Crystal	Space group	Theory	Result
trigonal W2N(11-21) surface	P-31m	ML-r²SCAN	adsorption energy of NH3 by r2SCAN -1.36 eV
hexagonal Cr6Ni2B(11-21) surface	P-62m	ML-RPBE	adsorption energy of OH by RPBE -1.25 eV
trigonal Y8Lu4Bi6Sb3S3(10-10) surface	P31m	ML-r²SCAN	adsorption energy of NH2 by r2SCAN -1.85 eV
monoclinic WGa2(20-1) surface	C2/m	ML-RPBE	adsorption energy of NH3 by RPBE -0.48 eV